Estimated by a model fitted to DFT

{"formula": "zinc-blende GaP", "case": "complex of lanthanum in place of one gallium atom and the gallium vacancy", "xc": "ML-HSE06", "binding energy (positive if they attract) (La_Ga(0) + v_Ga(-3) → La_Ga–v_Ga(-3)) [eV]": 0.55}
{"formula": "Hf0.5Zr0.5O2 in hafnia's polar orthorhombic form, with Hf and Zr in alternate (001) planes", "case": "Sc substituting for Zr paired with the La-on-Zr substitution at nearest-neighbour distance", "xc": "estimated HSE06", "binding energy for La_Zr(+1) + Sc_Zr(+1) → La_Zr–Sc_Zr(+2) [eV]": 1.06}
{"formula": "zinc-blende GaAs", "sg": "F-43m", "case": "C on Ga's site next to In on Ga's site", "xc": "surrogate HSE06", "remark": "shallow levels aren't counted", "thermodynamic charge transition level (+1/-1) from the valence band [eV]": 1.26}
{"formula": "rhombohedral lanthanum aluminium oxide", "sg": "R-3c", "case": "interstitial vanadium diffusion, q = +5", "xc": "estimated DFT (r2SCAN)", "migration barrier [eV]": 2.63}
{"formula": "4H-SiC", "sg": "P6_3mc", "case": "complex formed by As at the Si position and vanadium at an interstitial site", "xc": "ML-estimated DFT-HSE06", "remark": "shallow levels aren't counted", "(1+/0) defect level above the top of the valence band [eV]": 2.48}
{"formula": "α-Al2O3", "case": "complex of beryllium replacing an aluminum atom and a vacant oxygen site", "xc": "ML-predicted HSE06", "binding energy (positive if they attract) (Be_Al(-1) + v_O(+2) → Be_Al–v_O(+1)) [eV]": 2.01}
{"formula": "monoclinic HfO2", "sg": "P21/c", "case": "nearest-neighbour pair of the La_Hf substitutional defect and a single Be atom replacing Hf", "xc": "estimated HSE06", "binding energy (positive if they attract) (Be_Hf(+1) + La_Hf(0) → Be_Hf–La_Hf(+1)) [eV]": 1.73}
{"formula": "monoclinic ZrO2", "case": "Ba on Zr's site next to Y on Zr's site", "xc": "surrogate HSE06", "binding energy of the pair in charge state +1 [eV]": 0.44}
{"formula": "wurtzite AlN", "case": "Ga occupying one Al site directly beside an interstitial Na atom", "xc": "ML-HSE06", "defect-pair binding energy for Ga_Al(0) + Na_i(+1) → Ga_Al–Na_i(+1) [eV]": 0.09}
{"formula": "zinc-blende SiGe", "sg": "F-43m", "case": "La_Si substitutional defect adjacent to the In-on-Si substitution, an ordered alloy", "xc": "ML-predicted HSE06", "remark": "shallow levels aren't counted", "+1/0 level relative to the VBM [eV]": 0.01}
{"formula": "2H-WS2", "sg": "P63/mmc", "case": "first-neighbour pair formed by Ga substituting for S and a single O atom replacing S", "xc": "ML-predicted HSE06", "remark": "shallow levels aren't counted", "transition level above valence band (0/-1) [eV]": 0.76}
{"formula": "hexagonal La2O3", "case": "N on O's site next to N on O's site", "xc": "estimated HSE06", "binding energy at E_F = mid-gap [eV]": 0.16}
{"formula": "wurtzite GaN", "case": "Si on N's site next to interstitial K", "xc": "ML-HSE06", "remark": "shallow levels aren't counted", "transition level for +1/0 relative to the VBM [eV]": 1.07}
{"formula": "Si3N4", "sg": "P63/m", "case": "interstitial Re, q = +2, β-phase", "xc": "surrogate r2SCAN", "migration barrier [eV]": 0.94}
{"formula": "Cu2O", "case": "interstitially diffusing Co carrying total charge 0, cuprite", "xc": "estimated r2SCAN", "rate-limiting migration barrier [eV]": 0.56}
{"formula": "wurtzite ZnO", "sg": "P63mc", "case": "Zn at a site normally held by O directly beside the S-on-O substitution", "xc": "surrogate HSE06", "remark": "shallow levels aren't counted", "energy of the +1/0 transition below the conduction band bottom [eV]": 0.54}